I4/mcm V5Si3(100) on Fd-3m YPt2(100) was studied in ML-r2SCAN+rVV10 (remark: this method failed a lab check), where its work of separation per unit area equals 3.94 J/m^2.
Within ML-r2SCAN+rVV10, a tetragonal YSi2 (103)/cubic Cu (111) stack, lattice match 4 (remark: this method failed a lab check) is found to have a work of separation per unit area of 2.42 J/m^2.
Within ML-r2SCAN+rVV10, Pnnm InS(010) on Pbam PbZrO3(100) (remark: this method failed a lab check) is found to have a work of separation per unit area of 0.71 J/m^2.
Within ML-r2SCAN+rVV10, a cubic Cr (111)/cubic KBr (100) stack (remark: this method failed a lab check) is found to have a work of separation per unit area of 0.48 J/m^2.